Machine-learning estimates, not calculations

Within estimated DFT-r2SCAN, vacancy-mediated Mo diffusion on the Si sublattice in orthorhombic nickel monosilicide [Pnma] is found to have a migration barrier of 1.79 eV.
Within ML-estimated DFT-HSE06, W$_{i}$ migration in AlAs (aluminium arsenide) (neutral) is found to have a migration barrier of 1.66 eV.
Vacancy-mediated Lu diffusion on the C sublattice in diamond-cubic carbon [Fd-3m] (+3 charge state) was studied in surrogate DFT-r2SCAN, where its migration barrier equals 8.86 eV.
Vacancy-mediated Ga diffusion on the O sublattice in bixbyite yttrium sesquioxide [Ia-3] (+1 charge state) was studied in ML-predicted DFT-r2SCAN, where its migration barrier equals 2.49 eV.
Vacancy-mediated I diffusion on the F sublattice in orthorhombic yttrium(III) fluoride [Pnma] (-1 charge state) was studied in surrogate DFT-r2SCAN, where its migration barrier equals 2.41 eV.
Within ML-estimated DFT-r2SCAN, Ta$_{i}$ migration in rutile titanium(IV) oxide [P4$_{2}$/mnm] (+5 charge state) is found to have a migration barrier of 1.34 eV.
Within ML-DFT-HSE06, Sn migration by the vacancy mechanism in ZnTe [F-43m] (zinc-blende, on Zn's site, paired with a vacancy of Zn, charge -2) is found to have a migration barrier of 1.52 eV.
Vacancy-mediated As diffusion on the Al sublattice in corundum aluminum(III) oxide [R-3c] (-1 charge state) was studied in surrogate DFT-HSE06, where its migration barrier equals 2.55 eV.
Within ML-DFT-HSE06, Ag$_{i}$ migration in β-gallium sesquioxide [C2/m] (+2 charge state) is found to have a migration barrier of 0.33 eV.
Cr migration by the interstitial mechanism in SiC [P63mc] (4H, charge +3) was studied in ML-estimated DFT-r2SCAN, where its migration barrier equals 3 eV.
Vacancy-mediated N diffusion on the O sublattice in α-quartz germanium(IV) oxide [P3$_{1}$21] (+3 charge state) was studied in estimated DFT-HSE06, where its migration barrier equals 2.64 eV.
F migration by the vacancy mechanism in TiSi2 [Fddd] (C54, on Ti's site, paired with a vacancy of Ti) was studied in estimated DFT-r2SCAN, where its migration barrier equals 3.67 eV.
Within ML-estimated DFT-r2SCAN, Nb$_{i}$ migration in ordered zinc-blende In$_{0.5}$Ga$_{0.5}$As [P-4m2] (+1 charge state) is found to have a migration barrier of 0.98 eV.
Vacancy-mediated N diffusion on the O sublattice in polar orthorhombic hafnium(IV) oxide [Pca2$_{1}$] (+1 charge state) was studied in ML-predicted DFT-HSE06, where its migration barrier equals 1.35 eV.
Cr$_{i}$ migration in monoclinic zirconium(IV) oxide [P2$_{1}$/c] (+2 charge state) was studied in estimated DFT-HSE06, where its migration barrier equals 2.64 eV.
Within surrogate DFT-r2SCAN, vacancy-mediated P diffusion on the O sublattice in tetragonal strontium titanium trioxide [I4/mcm] (+1 charge state) is found to have a migration barrier of 1.31 eV.
Ge migration by the interstitial mechanism in BeO [P63mc] (wurtzite, charge -2) was studied in surrogate DFT-r2SCAN, where its migration barrier equals 1.28 eV.
Within ML-estimated DFT-r2SCAN, interstitial vanadium diffusion in zircon-type ZrSiO$_{4}$ [I4$_{1}$/amd] (neutral) is found to have a migration barrier of 0.86 eV.
Pd$_{i}$ migration in AlN (aluminium nitride) (+2 charge state) was studied in surrogate DFT-r2SCAN, where its migration barrier equals 1.49 eV.
C$_{i}$ migration in ZnSe (zinc monoselenide) (neutral) was studied in ML-predicted DFT-HSE06, where its migration barrier equals 1.19 eV.
Within ML-DFT-r2SCAN, vacancy-mediated Cd diffusion on the Ta sublattice in bcc elemental tantalum [Im-3m] is found to have a migration barrier of 1.03 eV.
Within surrogate DFT-HSE06, B migration by the interstitial mechanism in Si2N2O [Cmc21] (orthorhombic, charge 0) is found to have a migration barrier of 0.98 eV.
Te$_{i}$ migration in garnet Y$_{3}$Al$_{5}$O$_{12}$ [Ia-3d] (+2 charge state) was studied in surrogate DFT-r2SCAN, where its migration barrier equals 1.16 eV.
Within ML-predicted DFT-r2SCAN, Cl$_{i}$ migration in MgO (magnesium monoxide) (+1 charge state) is found to have a migration barrier of 1.47 eV.